Estimated by a model fitted to DFT

According to surrogate r²SCAN+rVV10, P63/mmc TaS2(0001) on P-62m Pd2Si(10-10) has a separation work of 1.3 J m-2.
According to surrogate r²SCAN+rVV10, Ce (001) on a N-terminated Ta<sub>2</sub>N (0001) substrate (remark: this method has passed no lab check, and failed one on pairs that react) has an ideal work of separation (W<sub>sep</sub>) of 3.6 J m-2.